Machine-learning estimates, not calculations

With ML-estimated HSE06, we obtain for diffusion of interstitial bismuth in 3C-SiC (charge state +3) a migration barrier of 3.74 eV.
Calculations on diffusion of interstitial palladium in rhombohedral YOF (charge state 0) with surrogate r2SCAN yield a migration barrier of 1.24 eV.
With ML-predicted r2SCAN, we obtain for diffusion of interstitial tin in fluorite-type CaF$_{2}$ (charge state +4) a migration barrier of 2.8 eV.
With ML-estimated r2SCAN, we obtain for Zr migration by the interstitial mechanism in GaP (F-43m) (zinc-blende, charge +2) a migration barrier of 1.69 eV.
Calculations on diffusion of interstitial aluminum in InP (charge state +3) with estimated r2SCAN yield a migration barrier of 1.4 eV.
With ML-predicted HSE06, we obtain for Cr migration by the interstitial mechanism in YF3 (Pnma) (orthorhombic, charge +1) a migration barrier of 1.29 eV.
Calculations on diffusion of interstitial bismuth in ZnSe (charge state +3) with ML-estimated r2SCAN yield a migration barrier of 1.27 eV.
With ML-r2SCAN, we obtain for O migration by the interstitial mechanism in AlAs (F-43m) (zinc-blende, charge -2) a migration barrier of 2.13 eV.
With ML-r2SCAN, we obtain for diffusion of interstitial nickel in GaAs (charge state +2) a migration barrier of 0.59 eV.
With ML-predicted r2SCAN, we obtain for S migration by the vacancy mechanism in TiSi2 (Fddd) (C54, on Ti's site, paired with a vacancy of Ti) a migration barrier of 4.08 eV.
Calculations on vacancy-mediated arsenic diffusion on the nitrogen sublattice in orthorhombic Si$_{2}$N$_{2}$O (charge state +3) with ML-predicted r2SCAN yield a migration barrier of 3.69 eV.
Calculations on vacancy-mediated sulfur diffusion on the oxygen sublattice in garnet Y$_{3}$Al$_{5}$O$_{12}$ (charge state 0) with ML-predicted HSE06 yield a migration barrier of 3.55 eV.
Calculations on diffusion of interstitial platinum in β-Si$_{3}$N$_{4}$ (charge state +1) with ML-HSE06 yield a migration barrier of 0.53 eV.
With ML-predicted HSE06, we obtain for diffusion of interstitial bromine in rutile GeO$_{2}$ (charge state +1) a migration barrier of 0.71 eV.
With ML-estimated r2SCAN, we obtain for diffusion of interstitial argon in cuprite Cu$_{2}$O (charge state 0) a migration barrier of 0.33 eV.
Calculations on vacancy-mediated calcium diffusion on the nitrogen sublattice in WC-type TaN with ML-predicted r2SCAN yield a migration barrier of 4.35 eV.
With estimated r2SCAN, we obtain for vacancy-mediated chromium diffusion on the copper sublattice in Cu a migration barrier of 0.74 eV.
With surrogate r2SCAN, we obtain for diffusion of interstitial chromium in bixbyite In$_{2}$O$_{3}$ (charge state +1) a migration barrier of 0.79 eV.
With ML-estimated r2SCAN, we obtain for diffusion of interstitial bromine in monoclinic HfO$_{2}$ (charge state +3) a migration barrier of 2.29 eV.
With estimated r2SCAN, we obtain for Zr migration by the interstitial mechanism in ZnS (F-43m) (zinc-blende, charge 0) a migration barrier of 1.18 eV.
With ML-estimated HSE06, we obtain for diffusion of interstitial silver in GaN (charge state +1) a migration barrier of 0.78 eV.
Calculations on diffusion of interstitial nitrogen in zircon-type ZrSiO$_{4}$ (charge state +1) with ML-predicted r2SCAN yield a migration barrier of 1.81 eV.
Calculations on vacancy-mediated iron diffusion on the zinc sublattice in ZnTe (charge state -1) with ML-r2SCAN yield a migration barrier of 1.3 eV.
With ML-estimated r2SCAN, we obtain for diffusion of interstitial tin in bixbyite Sc$_{2}$O$_{3}$ (charge state +4) a migration barrier of 2.12 eV.
With ML-estimated r2SCAN, we obtain for vacancy-mediated barium diffusion on the lanthanum sublattice in hexagonal La$_{2}$O$_{3}$ (charge state -4) a migration barrier of 2.03 eV.
Calculations on Au migration by the interstitial mechanism in TiO2 (P42/mnm) (rutile, charge -1) with ML-predicted r2SCAN yield a migration barrier of 1.16 eV.
Calculations on S migration by the interstitial mechanism in AlN (P63mc) (wurtzite, charge +2) with surrogate r2SCAN yield a migration barrier of 1.69 eV.
With ML-predicted r2SCAN, we obtain for diffusion of interstitial lanthanum in ordered zinc-blende SiGe (charge state +1) a migration barrier of 1.6 eV.
Calculations on diffusion of interstitial iron in rhombohedral LiTaO$_{3}$ (charge state +1) with ML-predicted r2SCAN yield a migration barrier of 1.16 eV.